Estimated by a model fitted to DFT

2H-WSe2 (P63/mmc), Cl_Se substitution paired with Sn in place of one W atom by surrogate HSE06 -> complex binding energy with E_F at the valence band's top 0.54 eV
anatase (TiO2), Si_O-N_i complex by ML-predicted HSE06 -> defect-pair binding energy for Si_O(+6) + N_i(+1) → Si_O–N_i(+7) 0.11 eV
monoclinic HfO2, interstitial H paired with an extra, interstitial Ni atom by ML-predicted HSE06 -> binding energy in the neutral charge state 1.55 eV
InGaZnO4 (P2/m), Cr_i defect with substitutional W on the Zn site as its nearest neighbour, an ordered alloy by estimated HSE06 -> binding energy with pair and constituents neutral 0.8 eV